Surrogate-model predictions

Crystal; Symmetry; Case; Theory; Result
Ga2O3; -; vacancy-mediated I_O (V_O partner) carrying total charge +3, β-phase; ML-estimated HSE06; long-range migration barrier 2.47 eV
SiC; -; interstitial P atoms carrying total charge +5, 3C; ML-predicted r2SCAN; kinetic barrier to long-range diffusion 3.76 eV
MoS2; P63/mmc; O in interstitial configuration, q = 0, bulk 2H; estimated r2SCAN; activation energy for migration 1.36 eV
La2O3; P-3m1; mobile interstitial Y in charge state +3, hexagonal; ML-predicted r2SCAN; migration barrier 1.57 eV
GeO2; -; mobile interstitial Ag in charge state +2, α-quartz; ML-HSE06; energy barrier for diffusion (excluding formation) 0.24 eV
cuprite Cu2O; -; Ga interstitial with charge +3; ML-r2SCAN; migration barrier 0.64 eV
rock-salt MgO; -; Se interstitial in charge state +2; estimated HSE06; long-range migration barrier 1.33 eV
ZrO2; -; Zr-site Hf with an adjacent Zr vacancy, q = -4, tetragonal; ML-predicted r2SCAN; diffusion barrier 3.27 eV